Rough figures, taken from calculations and perturbed at random.

The (2−/−) charge transition level above the VBM for Au on Si's site next to Bi on Si's site in diamond cubic Si (Fd-3m) (remark: at or just beyond a band edge in HSE06), according to approximate HSE06 hybrid DFT, is about 1.32 eV.
Density functional theory with approximate r2SCAN meta-GGA puts the E(As site, 7th GaAs atomic layer) − E(main interface site) for O replacing As at the interface between Al0.5Ga0.5As and the GaAs(001) substrate (areal density 1.56 × 10¹⁴ cm⁻²) at 1.16 eV.
Within approximate r2SCAN+rVV10, the work of interfacial separation for HfO2(001) [Pbca] on Ba2OTe(001) [P4/nmm] comes to about 0.67 J/m2.
For C2/c Pd5B2(100) on I-42d AgInSe2(101) (remark: this method failed a lab check: a barrier's change between two metals on one substrate), we find the approximate r2SCAN+rVV10 with HSE06 band edges Φ_Bp to be 0.81 eV.
In approximate HSE06 hybrid DFT, the bulk-to-interface segregation energy ΔE_seg (GaAs bulk reference) associated with the In0.5Ga0.5P/GaAs(001) heterojunction with an interfacial F interstitial (areal density 1.56 × 10¹⁴ cm⁻²) is -0.24 eV.
Property: band offset CBM(NiFe2O4) − CBM(GaAs); system: Imma NiFe2O4(100) [spinel (110)] on F-43m GaAs(110); approximate r2SCAN+rVV10 with HSE06 band edges value: about 0.09 eV.
Checked the approximate HSE06 hybrid DFT binding energy E_b (neutral defects, positive if bound) for a Ti_Hf-Sc_Hf pair in ferroelectric orthorhombic HfO2 and got about 0.11 eV.
The approximate r2SCAN meta-GGA functional places the Q_d for diffusion of tungsten-site chromium via tungsten vacancies in bcc W (remark: The final single points moved r2SCAN's barrier by +0.25 eV, so it depends on the k-points, or on which electronic state a run finds) at 5.88 eV.
Modelling Sb replacing As at the interface between Al0.25Ga0.75As and the GaAs(001) substrate (areal density 0.78 × 10¹⁴ cm⁻²) with approximate r2SCAN meta-GGA, one finds that the bulk-to-interface segregation energy ΔE_seg (Al0.25Ga0.75As bulk reference) is about -0.1 eV.
As for interstitial Sn in the amorphous film of an a-Ti0.50Si0.50/Si contact (site 1, 4 Ti and 5 Si neighbors, sample 23), the impurity segregation energy from the bulk with approximate r2SCAN (VASP, relaxed) comes out at -0.44 eV.
Method: approximate r2SCAN meta-GGA; property: grain-boundary segregation free energy ΔG_seg; structure: Al alloyed with Zr (T = 450 K); value: about -0.52 eV.
For the (0/+) charge transition level below the CBM for a Zn_In-Mo_In pair in c-In2O3 (remark: at or just beyond a band edge in HSE06), the approximate HSE06 hybrid DFT value is about -0.29 eV.
Method: approximate HSE06 hybrid DFT; property: metastable (0/+) charge transition level above the VBM; structure: a N_O-Al_La pair in hexagonal La2O3; value: about 1.85 eV.
Result for the Al0.25Ga0.75N/GaN(0001) heterojunction with an interfacial Cu interstitial (areal density 2.85 × 10¹⁴ cm⁻²), approximate r2SCAN meta-GGA level, bulk-to-interface segregation energy ΔE_seg (GaN bulk reference): about -0.03 eV.
The approximate r2SCAN meta-GGA bulk-to-interface segregation energy ΔE_seg (GaN bulk reference) for substitutional Sc on the Al or Ga site at the Al0.25Ga0.75N/GaN(0001) heterointerface (areal density 0.95 × 10¹⁴ cm⁻²) is about -0.10 eV.
This section concerns Mg on Ga's site next to O on As's site in zinc-blende GaAs (F-43m) (remark: the host may rearrange around O_As(-1)), whose binding energy E_b ((Mg_Ga-O_As)[2−] from Mg_Ga[−] + O_As[−], positive if bound) in approximate r2SCAN meta-GGA is 1.11 eV.
